# Estimates from a network trained on simulations for materials that may not exist (not calculations)

an ML model of a dielectric-dependent hybrid + spin-orbit coupling run on AgNbO3/LaGaO3 interface grown on PrScO3(001) (remark: this method failed a lab check) finished: electron barrier from the first layer into the second = 2.36 eV
an ML model of a dielectric-dependent hybrid + spin-orbit coupling run on β-Ga2O3/β-Al1.5Ga0.5O3 on β-Ga2O3(010) (remark: this method failed a lab check) finished: electron barrier from the first layer into the second = 1.46 eV
an ML model of a dielectric-dependent hybrid + spin-orbit coupling run on β-(In0.125Ga0.875)2O3/β-Al1.25In0.25Ga0.5O3 interface grown on β-Al0.25Ga1.75O3(001) (remark: this method failed a lab check) finished: electron barrier from the first layer into the second = 0.83 eV
an ML model of a dielectric-dependent hybrid + spin-orbit coupling run on β-(In0.25Ga0.75)2O3/β-(Al0.75In0.25)2O3 interface grown on β-Al0.25In0.25Ga1.5O3(010) (remark: this method failed a lab check) finished: electron barrier from the first layer into the second = 1.29 eV
an ML model of a dielectric-dependent hybrid + spin-orbit coupling run on NaTaO3/K0.5Ag0.5TaO3 interface grown on La0.5Bi0.5AlO3(001) (remark: this method failed a lab check) finished: electron barrier from the first layer into the second = -0.36 eV
an ML model of a dielectric-dependent hybrid + spin-orbit coupling run on β-Al1.5Ga0.5O3/β-Al0.75In0.5Ga0.75O3 on β-Ga2O3(−201) (remark: this method failed a lab check) finished: electron barrier from the first layer into the second = -1.02 eV
an ML model of a dielectric-dependent hybrid + spin-orbit coupling run on BiSc0.5In0.5O3/PbZrO3 interface grown on PbZr0.75Sn0.25O3(001) (remark: this method failed a lab check) finished: electron barrier from the first layer into the second = 0.16 eV
an ML model of a dielectric-dependent hybrid + spin-orbit coupling run on β-(Al0.375Ga0.625)2O3/β-Al0.5In0.5GaO3 interface grown on β-Al0.75In0.5Ga0.75O3(−201) (remark: this method failed a lab check) finished: electron barrier from the first layer into the second = -0.31 eV